ScRhSn [P-62m] | ML-DFT-r2SCAN | elastic constant (C13) 104 GPa
AuEu₂CaN [Cmcm, orthorhombic] | ML-DFT-r2SCAN | elastic constant (C13) 35 GPa
FeMn₃Ge₃ [P1̄, triclinic] | ML-DFT-r2SCAN | elastic constant (C13) 42 GPa
Zn₂Ga₄Si₃Os₃ [I4/mmm, tetragonal] | ML-DFT-r2SCAN | elastic constant (C13) 106 GPa
Pt₂ZrHf₃ [Fmm2, orthorhombic] | ML-DFT-r2SCAN | elastic constant (C13) 114 GPa
MgSc₅TiP₆O₂₄ [P1, triclinic] | ML-r2SCAN+U | elastic constant (C13) 85 GPa
Ti3Co2Ag3 [P-62m] | ML-DFT-r2SCAN | elastic constant (C13) 87 GPa
AuAg₂SiTe₄ [I4̄2m, tetragonal] | ML-r2SCAN+rVV10 | elastic constant (C13) 50 GPa
GaPtY [P6̄2m, hexagonal] | ML-DFT-r2SCAN | elastic constant (C13) 105 GPa
Al₃AgAu₂Ca₂ [Cm, monoclinic] | ML-DFT-r2SCAN | elastic constant (C13) 44 GPa
Cr₂B₃As₅Se₁₈ [C2/c, monoclinic] | ML-r2SCAN+rVV10 | elastic constant (C13) 16 GPa
CaI2 [Pnma] | ML-r2SCAN+rVV10 | elastic constant (C13) 9 GPa
Sc₂Cs₂CSi₂ [I4/mmm, tetragonal] | ML-DFT-r2SCAN | elastic constant (C13) 5 GPa
In₅AuZr [P4/mmm, tetragonal] | ML-DFT-r2SCAN | elastic constant (C13) 65 GPa
Ca2Ir2ZnGe3 [Cm] | ML-DFT-r2SCAN | elastic constant (C13) 49 GPa
AgCuIn₃Mg₂ [I2₁2₁2₁, orthorhombic] | ML-DFT-r2SCAN | elastic constant (C13) 45 GPa
V₂Cr₃Nb₃O₁₆ [P1, triclinic] | ML-r2SCAN+U | elastic constant (C13) 106 GPa
MoMgS₄ [C2/m, monoclinic] | ML-r2SCAN+rVV10 | elastic constant (C13) 18 GPa
Be₁₂Y [I4/mmm, tetragonal] | ML-DFT-r2SCAN | elastic constant (C13) 27 GPa
Ra₁₅Te₃S₂ [I4mm, tetragonal] | ML-r2SCAN+rVV10 | elastic constant (C13) 10 GPa
Mn₁₂La [I4̄m2, tetragonal] | ML-DFT-r2SCAN | elastic constant (C13) 29 GPa
AlHgFeF₆ [P2₁, monoclinic] | ML-r2SCAN+U | elastic constant (C13) 27 GPa
BaZn2 [C2/m] | ML-DFT-r2SCAN | elastic constant (C13) 19 GPa
Ca2InSn [P4/mmm] | ML-DFT-r2SCAN | elastic constant (C13) 27 GPa